{"formula": "orthorhombic Rb5GeP3", "sg": "Pnma, no. 62", "case": "neutral P vacancy (V_P), at the P-rich extreme", "xc": "ML-r2SCAN+rVV10", "change in total magnetic moment [μ_B]": 1.0}
{"formula": "trigonal CdZnS2", "sg": "P3m1, no. 156", "case": "neutral Zn vacancy (V_Zn), at the Zn-rich extreme", "xc": "ML-r2SCAN+rVV10", "change in total magnetic moment [μ_B]": 0.0}
{"formula": "WMo7", "sg": "P-6m2", "case": "neutral W vacancy, W-rich", "xc": "ML-r²SCAN", "change in total magnetic moment [μ_B]": 0.0}
{"formula": "monoclinic La2TaTiCr10Ge7", "sg": "P2, no. 3", "case": "neutral La vacancy (V_La), at the La-rich extreme", "xc": "ML-r²SCAN", "change in total magnetic moment [μ_B]": 0.2}
{"formula": "monoclinic Ho2Zn4Te4Se3", "sg": "P21/c, no. 14", "case": "neutral Te vacancy (V_Te), at the Te-rich extreme", "xc": "ML-r²SCAN", "remark": "4f moments left out", "change in total magnetic moment [μ_B]": 0.0}
{"formula": "ZrCo2", "sg": "Fd-3m", "case": "neutral Zr vacancy, Zr-rich", "xc": "ML-r²SCAN", "change in total magnetic moment [μ_B]": -0.6}
{"formula": "orthorhombic TaVGe2Sb2", "sg": "Pmc21, no. 26", "case": "neutral Sb vacancy (Vac_Sb), at the Sb-rich extreme", "xc": "ML-r²SCAN", "change in total magnetic moment [μ_B]": 0.1}
{"formula": "hexagonal LiSiIn", "sg": "P-62m, no. 189", "case": "neutral Si vacancy (V_Si), at the Si-rich extreme", "xc": "ML-r²SCAN", "change in total magnetic moment [μ_B]": 0.0}
{"formula": "CaGa2F8", "sg": "P21/c", "case": "neutral Ga vacancy, Ga-rich", "xc": "ML-r²SCAN", "change in total magnetic moment [μ_B]": 1.1}
{"formula": "triclinic Na2Sr2UO2S4", "sg": "P-1, no. 2", "case": "neutral Na vacancy (V_Na), at the Na-rich extreme", "xc": "ML-r²SCAN", "change in total magnetic moment [μ_B]": 1.0}
{"formula": "hexagonal ZrCr3B4", "sg": "P63/m, no. 176", "case": "neutral Cr vacancy (V_Cr), at the Cr-rich extreme", "xc": "ML-r²SCAN", "change in total magnetic moment [μ_B]": 1.3}
{"formula": "tetragonal Sr2Cr3Te2O2", "sg": "I4/mmm, no. 139", "case": "neutral Cr vacancy (V_Cr), at the Cr-rich extreme", "xc": "ML-r²SCAN", "change in total magnetic moment [μ_B]": 3.9}
{"formula": "monoclinic LiPa3O8", "sg": "C2/c, no. 15", "case": "neutral Pa vacancy (V_Pa), at the Pa-rich extreme", "xc": "ML-r²SCAN", "change in total magnetic moment [μ_B]": 0.9}
{"formula": "SbUO4", "sg": "C2", "case": "neutral Sb vacancy, Sb-rich", "xc": "ML-r²SCAN", "change in total magnetic moment [μ_B]": 0.8}
{"formula": "cubic Au3Sb", "sg": "Pm-3m, no. 221", "case": "neutral Au vacancy (V_Au), at the Au-rich extreme", "xc": "ML-r²SCAN", "change in total magnetic moment [μ_B]": 0.0}
{"formula": "monoclinic Ta6Se", "sg": "C2/c, no. 15", "case": "neutral Se vacancy (V_Se), at the Se-rich extreme", "xc": "ML-r²SCAN", "change in total magnetic moment [μ_B]": 0.0}
{"formula": "hexagonal NiCuSi", "sg": "P-62m, no. 189", "case": "neutral Si vacancy (V_Si), at the Si-rich extreme", "xc": "ML-r²SCAN", "change in total magnetic moment [μ_B]": 0.0}
{"formula": "trigonal Mn3O", "sg": "P-31c, no. 163", "case": "neutral Mn vacancy (V_Mn), at the Mn-rich extreme", "xc": "ML-r²SCAN", "change in total magnetic moment [μ_B]": 4.0}
{"formula": "monoclinic YV3O9", "sg": "P21/m, no. 11", "case": "neutral vanadium vacancy (Vac_V), at the V-rich extreme", "xc": "ML-r²SCAN", "change in total magnetic moment [μ_B]": 1.0}
{"formula": "trigonal ZrNb3Ge2C2", "sg": "P3m1, no. 156", "case": "neutral Ge vacancy (V_Ge), at the Ge-rich extreme", "xc": "ML-r²SCAN", "change in total magnetic moment [μ_B]": 0.0}
{"formula": "hexagonal Ti2AlB", "sg": "P63/mmc, no. 194", "case": "neutral B vacancy (V_B), at the B-rich extreme", "xc": "ML-r²SCAN", "change in total magnetic moment [μ_B]": 0.0}
{"formula": "orthorhombic Mo3CoB3", "sg": "Cmcm, no. 63", "case": "neutral B vacancy (V_B), at the B-rich extreme", "xc": "ML-r²SCAN", "change in total magnetic moment [μ_B]": 0.0}
{"formula": "orthorhombic SRO327", "sg": "Cmc21, no. 36", "case": "neutral Sr vacancy (V_Sr), at the Sr-rich extreme", "xc": "ML-r²SCAN", "change in total magnetic moment [μ_B]": 2.3}
{"formula": "cubic Mg4Te3Se", "sg": "P-43m, no. 215", "case": "neutral Te vacancy (V_Te), at the Te-rich extreme", "xc": "ML-r2SCAN+rVV10", "change in total magnetic moment [μ_B]": 0.0}